# Learned estimates of DFT results for materials that may not exist

Crystal, Symmetry, Case, Method, Remark, Result
"GaSbP (56.25% P)–AlGaAs (25% Al) heterointerface, coherently strained to (110)-oriented AlP0.875Sb0.125", -, -, ML-HSE06 + SOC, this method failed a lab check, hole barrier from the first layer into the second 0.41 eV
Mg2Nb, P6222, (10-13) surface, ML-RPBE, -, adsorption energy of N by RPBE -1.78 eV
RuAl(110) on SrO(110) (rock salt structure), -, -, ML-r²SCAN+rVV10 with HSE06 band edges, -, electron barrier 1.50 eV
Bi3Hg2Na3O6Se2, P21/c, -, ML-r2SCAN meta-GGA, -, electronic permittivity 5.69
CdCoTb4, F-43m, -, ML-r2SCAN meta-GGA, -, shear modulus 25.9 GPa
Sn4Te4IrPt3, P212121, -, ML-r2SCAN meta-GGA, -, bulk modulus 106 GPa
F6PdSn, R-3, -, ML-r2SCAN meta-GGA, -, bulk modulus 26.5 GPa
MgNi3Se4, P-31m, substitutional nitrogen on the selenium site, ML-r²SCAN with HSE06 band edges, further charges may be stable, transition level above valence band (0/-1) 0.14 eV
Tl3SiTe3, C2/m, -, ML-r2SCAN meta-GGA, -, bulk modulus 16.6 GPa
Sm4Ge3O12, P-1, -, ML-r²SCAN0, without LO-TO splitting, top optical phonon 836 cm-1
InLa3O9Si2, P63/m, -, ML-r²SCANh, -, electronic permittivity 3.79
BiBrO, P4/nmm, -, ML-r2SCAN meta-GGA, -, electronic permittivity by r2SCAN 5.93